Estimates for ideal, clean interfaces

Crystal  Theory  Remark  Ideal work of separation [J/m^2]
hexagonal YB$_{2}$(10$\bar{1}$0)/cubic BeS(110) interface  ML-r2SCAN+rVV10  this method failed a lab check: work of separation  1.8
rhombohedral NiS(02$\bar{2}$1)/hexagonal close-packed Os(10$\bar{1}$1) interface  ML-r2SCAN+rVV10  -  3.38